Estimated by a model fitted to DFT

3C-SiC [F-43m], P occupying one Si site paired with Li at a site normally held by Si at nearest-neighbour distance by ML-predicted HSE06 (remark: shallow levels aren't counted) -> 0/-1 level relative to the VBM 0.82 eV
HfSiO4 [I41/amd], N on O's site next to interstitial vanadium (V, which isn't a vacancy) by surrogate HSE06 -> binding energy (positive if they attract) (Fermi level at the conduction band's bottom) -0.59 eV
α-Al2O3, nearest-neighbor pair of Sn at an Al site and As on the Al site by ML-predicted HSE06 (remark: shallow levels aren't counted) -> transition level above valence band (+1/-1) 5.43 eV
Ge, mobile interstitial C [-2], diamond-cubic by ML-predicted r2SCAN -> migration barrier 0.67 eV
wurtzite AlN, substitutional As on the N site in the first coordination shell of one N atom in an interstitial position by ML-predicted HSE06 -> stabilization energy of the pair in As_N(+2) + N_i(+1) → As_N–N_i(+3) 1.48 eV
monoclinic HfO2, substitutional zirconium on the hafnium sublattice beside hafnium in place of one oxygen atom by ML-predicted HSE06 -> pair binding energy at total charge 0 0.33 eV
m-ZrO2, complex of Ba replacing a Zr atom and F in place of one O atom by ML-estimated HSE06 -> binding energy of the pair in charge state +1 0.61 eV
β-Ga2O3, vacancy of O next to interstitial Li by surrogate HSE06 -> pair binding energy (v_O(0) + Li_i(+1) → v_O–Li_i(+1)) 0.17 eV